According to ML-r2SCAN, YbNbF$_7$ in Pm, no. 6 has a minimum unscreened plasma energy over polarizations of 0.1 eV.